## GaSbTe$_{4}$ (P2$_{1}$/c, No. 14), Pm$_{Ga}$ center
ML-r2SCAN with HSE06 band edges results
remark: further charges may be stable; 4f levels left out
charge-state transition level (0/1+) under the CBM: 0.67 eV

## Ba$_{3}$Si$_{2}$As$_{4}$ (C2/c, No. 15), S$_{As}$ center
ML-r2SCAN+rVV10 with HSE06 band edges results
remark: further charges may be stable
charge-state transition level (0/1+) under the CBM: 0.00 eV

## Tl$_{2}$BSeS$_{3}$ (P2$_{1}$3, No. 198), F$_{Se}$ center
ML-DD-RSH-CAM results
remark: further charges may be stable
charge-state transition level (0/1+) under the CBM: 0.98 eV

## CdN$_{2}$ (Pna2$_{1}$, No. 33), V$_{N}$ center
ML-HSE06 results
remark: further charges may be stable
charge-state transition level (0/1+) under the CBM: 0.77 eV

## ZrSeS (P$\bar{3}$m1, No. 164), V$_{Zr}$ center
ML-r2SCAN+rVV10 with HSE06 band edges results
remark: further charges may be stable
charge-state transition level (0/1+) under the CBM: 0.89 eV

## Ag$_{2}$BiF$_{5}$ (Pnma, No. 62), Bi$_{i}$ center
ML-HSE06 results
remark: further charges may be stable
charge-state transition level (0/1+) under the CBM: 1.53 eV

## BaSrZn$_{2}$O$_{2}$Se$_{2}$ (P3m1, No. 156), Al$_{Zn}$ center
ML-HSE06 results
remark: further charges may be stable
charge-state transition level (0/1+) under the CBM: 0.04 eV

## SrAl$_{2}$O$_{4}$ (Pnma, No. 62), F$_{O}$ center
ML-HSE06 results
remark: further charges may be stable
charge-state transition level (0/1+) under the CBM: 0.21 eV

## gurimite (Ba$_{3}$V$_{2}$O$_{8}$), W$_{Ba}$ center
ML-HSE06 results
remark: further charges may be stable
charge-state transition level (0/1+) under the CBM: 1.22 eV

## Li$_{3}$Mg$_{2}$SbO$_{6}$ (C2/m, No. 12), Sc$_{Mg}$ center
ML-r2SCAN with HSE06 band edges results
remark: further charges may be stable
charge-state transition level (0/1+) under the CBM: 0.55 eV

## Al8SbP7 (F-43m), interstitial Sb
ML-HSE06 results
remark: further charges may be stable
charge-state transition level (0/1+) under the CBM: 0.51 eV

## NbMnFeSi (F$\bar{4}$3m, No. 216), Pd$_{Nb}$ center
ML-HSE06 results
remark: further charges may be stable
charge-state transition level (0/1+) under the CBM: 0.71 eV

## BeGa$_{2}$Se$_{4}$ (I$\bar{4}$2m, No. 121), Al$_{Se}$ center
ML-HSE06 results
remark: further charges may be stable
charge-state transition level (0/1+) under the CBM: 0.94 eV

## half-Heusler ZrCoBi, Pb$_{Bi}$ center
ML-HSE06 results
remark: further charges may be stable
charge-state transition level (0/1+) under the CBM: 1.09 eV

## monoclinic Li$_{3}$BN$_{2}$, N$_{B}$ center
ML-r2SCAN with HSE06 band edges results
remark: further charges may be stable
charge-state transition level (0/1+) under the CBM: 2.90 eV

## ordered In$_{0.5}$Ga$_{1.5}$O$_{3}$ (P$\bar{1}$, No. 2), Ga$_{In}$ center
ML-DD-RSH-CAM results
remark: further charges may be stable
charge-state transition level (0/1+) under the CBM: 3.50 eV